Machine-learning estimates, not calculations

Task: estimate the ML-DFT-r2SCAN result for Ru migration by the vacancy mechanism in SiC [F-43m] (3C, on Si's site, paired with a vacancy of Si, charge 0).
Answer: migration barrier 4.91 eV

Task: estimate the surrogate DFT-HSE06 result for a complex of the vanadium interstitial and Ti substituting for Ga in cubic gallium monoarsenide.
Answer: pair binding energy for Ti_Ga⁰ + vanadiumᵢ⁰ ⇌ (Ti_Ga–vanadiumᵢ)⁰ (isolated defects minus complex) 0.55 eV

Q: What does surrogate DFT-HSE06 give for the N–Cd complex (Nᵢ–Cd_C) in cubic diamond (carbon) (remark: shallow levels aren't counted)?
A: The trap level E_t − E_v (1+/0) is 1.35 eV.

Task: estimate the ML-estimated DFT-HSE06 result for the Sr–Be complex (Sr_Ga–Be_Zn) in InGaZnO₄ (indium gallium zinc oxide) [P2/m] (an ordered alloy) (remark: shallow levels aren't counted).
Answer: trap level E_t − E_v (1+/0) 0.54 eV